Machine-learning estimates, not calculations

crystal & space group & system & functional & result \\
\hline
ferroelectric orthorhombic HfO$_2$ & - & H interstitial defect adjacent to B incorporated on the Hf sublattice & ML-HSE06 & pairing energy (energy released on pairing) for (B$_{\mathrm{Hf}}$-H$_{\mathrm{i}}$)$^{2-}$ formed from B$_{\mathrm{Hf}}^{-}$ + H$_{\mathrm{i}}^{-}$ 1.01 eV \\
zinc-blende GaAs & F-43m & Ti on Ga's site next to interstitial Fe & ML-predicted HSE06 & pairing energy (energy released on pairing) for neutral defects 0.24 eV \\
GaN & - & Be interstitial defect adjacent to Hf incorporated on the Ga sublattice & ML-HSE06 & pairing energy (energy released on pairing) for (Hf$_{\mathrm{Ga}}$-Be$_{\mathrm{i}}$)$^{3+}$ formed from Hf$_{\mathrm{Ga}}^{+}$ + Be$_{\mathrm{i}}^{2+}$ -0.89 eV \\
4H-SiC & - & P incorporated on the C sublattice adjacent to Cu incorporated on the Si sublattice & surrogate HSE06 & pairing energy (energy released on pairing) for neutral defects 3.67 eV \\
AlN & - & N self-interstitial adjacent to a Mn interstitial defect & ML-estimated HSE06 & pairing energy (energy released on pairing) for (Mn$_{\mathrm{i}}$-N$_{\mathrm{i}}$)$^{-}$ formed from Mn$_{\mathrm{i}}^{0}$ + N$_{\mathrm{i}}^{-}$ 1.16 eV \\
β-Ga$_2$O$_3$ & - & Na interstitial defect adjacent to Li incorporated on the Ga sublattice & ML-estimated HSE06 & pairing energy (energy released on pairing) for Fermi level at the host's own trapped hole's level 0.28 eV \\
InGaZnO$_4$ & P2/m & vacant Zn site adjacent to Ti incorporated on the Zn sublattice, long-range-ordered alloy & ML-estimated HSE06 & pairing energy (energy released on pairing) for (Ti$_{\mathrm{Zn}}$-Va$_{\mathrm{Zn}}$)$^{+}$ formed from Ti$_{\mathrm{Zn}}^{2+}$ + Va$_{\mathrm{Zn}}^{-}$ 1.27 eV \\